{"compound": "amorphous AsSbSe (atomic ratio As:Sb:Se = 45:25:30)", "method": "ML-r²SCAN with HSE06's shift", "remark": "a learned potential made the glass; this method failed a lab check", "estimated Eg (Tauc) [eV]": 0.81}
{"compound": "amorphous Si–P–Li–La–O (23.4 at.% Si, 5.6 at.% P, 4.5 at.% Li, 1.4 at.% La and 65.1 at.% O)", "method": "ML-r²SCAN+rVV10", "remark": "a learned potential made the glass", "Young's modulus (Y) [GPa]": 60}
{"compound": "ML PbI2 in contact with In(001)", "method": "ML-r²SCAN+rVV10", "unrelaxed work of separation W_sep [J/m²]": 0.24}
{"compound": "In3ScSe3Te3", "space_group": "R-3, rhombohedral", "method": "ML-r²SCAN", "high-frequency dielectric constant ε∞ (r2SCAN)": 9.3}